Calculated results with some random noise added

With approximate hybrid DFT (HSE06), we obtain for an aluminum–vacancy defect pair (Al_Zn–V_Zn) in ZnTe in F-43m, #216 a binding energy (positive if bound) for neutral defects of 2.57 eV. With approximate hybrid DFT (HSE06), we obtain for a carbon–zirconium defect pair (C_O–Zr_Al) in alpha-Al2O3 an ε(+/2+) − E_v of 2.34 eV. Calculations on a scandium–zirconium defect pair (Sc_Hf–Zr_Hf) in monoclinic HfO2 with approximate hybrid DFT (HSE06) yield a binding energy (positive if bound) for (Sc_Hf–Zr_Hf)[0] formed from Sc_Hf[0] + Zr_Hf[0] of 0.15 eV. With approximate hybrid DFT (HSE06), we obtain for a silicon–vacancy defect pair (Si_Ga–V_N) in hexagonal GaN an E_c − ε(0/+) of 0.19 eV. Calculations on Al on In's site next to Zn on In's site in bixbyite In2O3 in Ia-3 with approximate hybrid DFT (HSE06) yield a binding energy (positive if bound) for neutral defects of 0.42 eV. Calculations on a hafnium–vacancy defect pair (Hf_La–V_O) in hexagonal La2O3 in P-3m1, #164 with approximate hybrid DFT (HSE06) yield a binding energy (positive if bound) for (Hf_La–V_O)[3+] formed from Hf_La[+] + V_O[2+] of 0.33 eV. Calculations on C on Si's site next to a vacancy of Si in 4H-SiC in P63mc with approximate hybrid DFT (HSE06) (remark: C_Si–v_Si can rearrange into a lower defect; v_Si can rearrange into a lower defect) yield a binding energy (positive if bound) for (C_Si–V_Si)[3-] formed from C_Si[0] + V_Si[3-] of 0.29 eV. Calculations on a nitrogen–silicon defect pair (N_O–Si_Hf) in ordered Hf0.5Zr0.5O2 in Pc, #7 (atomically ordered alloy) with approximate hybrid DFT (HSE06) (remark: N_O–Si_Hf(+7) may not be converged; the host may rearrange around N_O(+5); N_O(+5) may not be converged) yield a binding energy (positive if bound) for (N_O–Si_Hf)[7+] formed from N_O[5+] + Si_Hf[+] + h⁺ of 3.46 eV. Calculations on a nitrogen–hydrogen defect pair (N_O–H_i) in rhombohedral LaAlO3 with approximate hybrid DFT (HSE06) yield a binding energy (positive if bound) for neutral defects of 4.9 eV. With approximate hybrid DFT (HSE06), we obtain for O on N's site next to a vacancy of N in h-BN in P63/mmc (remark: O_N–v_N(+1) has rearranged away from the named sites; O_N–v_N can rearrange into a lower defect) an ε(+/2+) − E_v of 1.82 eV. Calculations on a beryllium–zinc defect pair (Be_Al–Zn_Al) in 2H-AlN with approximate hybrid DFT (HSE06) yield a binding energy (positive if bound) for n-type limit, E_F = E_c of -0.38 eV. With approximate hybrid DFT (HSE06), we obtain for Cl on S's site next to Cl on S's site in 2H-WS2 in P63/mmc a binding energy (positive if bound) for neutral defects of 0.22 eV.